Formula; Symmetry; Functional; Result
NaErP2S6; P-31c; ML-r²SCAN+rVV10; enthalpy of formation -1.09 eV per atom
monoclinic Ho3Si2BO10; #10; ML-PBE0; εs 10.2
Ru in Ir at 750 K; -; ML-r²SCAN; free energy change per solute atom on segregation from the bulk to grain boundaries -0.07 eV
(011)-oriented orthorhombic Ba4CaMg7O12 surface; #71; ML-r²SCAN; ionization energy 3.44 eV